However they are worded, all statements below give machine-learned estimates of the named method's results, not calculations or measurements. Some random noise has been added.

The table lists the ML-predicted r²SCAN bulk-to-interface segregation energy for one H atom in an interstitial position at the Ge(100) face beneath a layer of Ho$_{0.7}$Si$_{0.3}$O$_{1.41}$N$_{0.16}$ (remark: an idealized interface; a learned potential made the glass) as -2.61 eV.
Note that the ML-predicted r²SCAN interfacial dopant segregation energy for TiAl$_{2}$ (relaxed from COD 1528043) on Si(100) with the Cu_i defect at the interface (remark: an idealized interface) is -0.92 eV.
Density functional theory with ML-predicted r²SCAN puts the dopant segregation energy for one Ni atom in an interstitial position at an interface site in the ZrPt$_{3}$/Ge(110) stack (remark: an idealized interface) at -1.3 eV.
As for a single P atom replacing Si at the junction of LaC$_{2}$ and Si(100) (remark: an idealized interface), the segregation energy with ML-predicted r²SCAN comes out at -1.1 eV.
Method: ML-predicted r²SCAN; property: minimum segregation energy (interface minus semiconductor interior, at the most favourable site); structure: the P_Si substitutional defect at the interface of Si(100) with an overlayer of BaGe$_{6}$ (relaxed from COD 4341768) (remark: an idealized interface); value: about -1.61 eV.
The table lists the ML-predicted r²SCAN segregation energy per atom (most stable interface position minus a position inside the semiconductor) for Nb$_{3}$Ge on Ge(110) with one S atom in place of a host Ge atom at the interface (remark: an idealized interface) as about -3.32 eV.
ML-predicted r²SCAN segregation energy (best interface site versus semiconductor bulk, negative values favour pile-up) for the Ni$_{3}$Ge/Si(100) interface with one Cu atom in an interstitial position (remark: an idealized interface): -1.59 eV.
Within the ML-predicted r²SCAN approximation, the segregation energy (energy change on moving the dopant from inside the semiconductor to its most stable interface site) for one vanadium atom in an interstitial position sitting between the TiO$_{2}$ film and the Ge(100) surface (remark: an idealized interface; a learned potential made the glass) takes the value -4.5 eV.
The solute segregation energy (energy with the dopant at its preferred interface site less that with it in the semiconductor) obtained with ML-predicted r²SCAN for Pt at an interstitial site at the Si(110) face beneath a layer of SrSi (remark: an idealized interface) is about -3.2 eV.
Next is the Cr interstitial at the interface of Si(100) with an overlayer of Au$_{3}$Cu (remark: an idealized interface), where ML-predicted r²SCAN puts the segregation energy (final minus initial energy as the dopant leaves the semiconductor interior for the best interface site) at about -0.8 eV.
With the ML-predicted r²SCAN functional, the interface segregation energy (referenced to the dopant inside the semiconductor, negative if the best interface site attracts it) for Al occupying one Si site in the interfacial region of W/Si(111) (remark: an idealized interface) works out to -1.29 eV.
The ML-predicted r²SCAN functional places the segregation energy (dopant energy at the best interface site minus that inside the semiconductor) for an extra Cr atom between lattice sites at the Ge(111) face beneath a layer of Rh$_{2}$Ge (Co2Si type) (remark: an idealized interface) at -2.62 eV.
